formula	space group	system	theory	result
MoNiP	P-62m	-	ML-r²SCAN	DOS at EF 0.78 per eV per atom
CuPbSScSe2	Cmcm	-	ML-r²SCAN	phonon free energy Fph(298 K) -41 meV atom⁻¹
intermetallic MgIn4Ta	Pmmm	-	ML-r²SCAN	R at λ = 550 nm 65.5 %
calcium yttrium indium telluride Ca2YInTe4	P2/m	-	ML-r2SCAN+rVV10	DOS at EF 0.0310 per eV per atom
C14H9LaN2S10	P-1	-	ML-r2SCAN + SOC	r2SCAN band gap with spin-orbit coupling 1.49 eV
thallium tin fluoride TlSnF3	R-3	-	ML-DD-r2SCANH with spin-orbit coupling	bandgap difference (lowest direct − fundamental, DD-r2SCANH) 0.267 eV
intermetallic CaRhIn5	P4/mmm	-	ML-r²SCAN	optical absorption per unit volume of a small spherical particle in water between 700 and 1350 nm 3.91 μm²/μm³
barium iodate	C2/c	-	ML-r2SCAN + SOC	r2SCAN band gap with spin-orbit coupling 4.04 eV
Ca2MgO6Te	Fm-3m	-	ML-r²SCAN	ω_max 825 cm-1
intermetallic CaGa2Al4	Cmmm	-	ML-r²SCAN	C44 30.1 GPa
B9C3F15	R-3	at 300 K	ML-r²SCAN	phonon frequency below which 90% of the heat is carried 206 cm-1
intermetallic Sc5IrMn4	P4/mmm	-	ML-r²SCAN	optical absorption per unit volume of a small spherical particle in water between 400 and 700 nm 20.5 μm²/μm³